These calculated values have been blurred a little, so none is exact.

Estimated E_bind (positive means attraction) for neutral pair from neutral constituents for a pair made of Ta replacing Mo and P replacing S in molybdenite (molybdenum(IV) sulfide) (P6_3/mmc, No. 194) (approximate HSE): 0.0 eV.
In the case of a pair made of H at an interstitial site and P replacing Se in 2H-tungsten diselenide (P6_3/mmc, No. 194), the E_bind (positive means attraction) for neutral pair from neutral constituents from approximate HSE is about 2.42 eV.
If approximate HSE is used for a pair made of Sn on a lattice site and Mg on a lattice site in diamond (carbon), the resulting E_bind (positive means attraction) for Mg_C[-1] + Sn_C[0] → (Mg_C–Sn_C)[-1] is 2.51 eV.
The approximate r²SCAN E_seg (relative to bulk InP) for C in place of As or P at the interface of In0.5Al0.5As on InP(001) (1.43×10¹⁴ per cm²) is -0.26 eV.
We consider the copper indium telluride (110) (I-42d)/silica(01-11) (P3_221) heterojunction, for which the approximate r²SCAN+rVV10 with HSE06 band edges CBM of CuInTe2 relative to SiO2 is about -3.75 eV.
Approximate r²SCAN puts the grain boundary segregation energy per defect for the S-decorated Σ19(116) Mo grain boundary (boundary model 2, interstitial site 2) at about -2.3 eV.
Entry for a pair made of F at an interstitial site and N replacing O in baddeleyite-type hafnium dioxide (remark: N_O–F_i(+4) can rearrange into a lower defect; the host may rearrange around N_O–F_i(+4); N_O–F_i(+3) can rearrange into a lower defect; the host may rearrange around N_O–F_i(+3); N_O–F_i can rearrange into a lower defect): approximate PBE0 (+4/+3) charge transition level above the VBM = about 1.5 eV.
Approximate HSE (+2/+1) charge transition level below the CBM for Si on Ga's site next to a vacancy of Ga in beta-Ga2O3 (C2/m) (remark: Si_Ga–v_Ga(+2) can rearrange into a lower defect; the host may rearrange around Si_Ga–v_Ga(+2); the host may rearrange around Si_Ga–v_Ga(+1); Si_Ga–v_Ga can rearrange into a lower defect): about 3.74 eV.
